Surrogate-model predictions

| Formula | Functional | Remark | Separation work [J m⁻²] |
|---|---|---|---|
| orthorhombic FeP₂ (001) on hexagonal InGaO₃ (0001) | surrogate r2SCAN+rVV10 | - | 1.6 |
| P63/mmc Sc2O2S(0001) on Fm-3m SnF3(111) | surrogate r2SCAN+rVV10 | - | 0.7 |
| I-42d ZnSnAs2(110) on I-42m Cu2CdSiTe4(110) | surrogate r2SCAN+rVV10 | - | 0.8 |
| orthorhombic CaAg (001) on cubic Pd₃Sn (110) | surrogate r2SCAN+rVV10 | - | 2.8 |
| Pm-3m LuPd(100) on I4/mcm Ta2Ni(110) | surrogate r2SCAN+rVV10 | - | 3.9 |
| hexagonal Hf (101̄0) on cubic MgAg (100) | surrogate r2SCAN+rVV10 | - | 2.8 |
| cubic YN (100) on rhombohedral CdCN₂ (011̄2) | surrogate r2SCAN+rVV10 | - | 1 |
| cubic ThN (111) on cubic InSb (110) | surrogate r2SCAN+rVV10 | this method failed a lab check: work of separation | 2 |
| cubic TiW (100) [bcc (100)] on cubic MgAg (110) | surrogate r2SCAN+rVV10 | - | 2.4 |
| hexagonal SrAgP (101̄0) on tetragonal Cu₂CdSiTe₄ (001) | surrogate r2SCAN+rVV10 | - | 0.8 |
| Fd-3m TiW(100) [bcc (100)] on Fm-3m CeO2(110) | surrogate r2SCAN+rVV10 | this method failed a lab check: work of separation | 2.9 |
| F-43m ZrCoBi(100) on F-43m InP(110) | surrogate r2SCAN+rVV10 | - | 1.5 |
| monoclinic Ga₂O₃ (100) on half-Heusler LiAlGe (110) | surrogate r2SCAN+rVV10 | - | 1.2 |
| delafossite PtCoO₂ (011̄2) on pyrite-type PdAs₂ (110) | surrogate r2SCAN+rVV10 | - | 1.7 |
| tetragonal VNi₃ (101) on hexagonal Re (0001) | surrogate r2SCAN+rVV10 | - | 5.3 |
| Pm-3m SrTl(100) on Fm-3m NaF(100) | surrogate r2SCAN+rVV10 | this method failed a lab check: work of separation | 0.3 |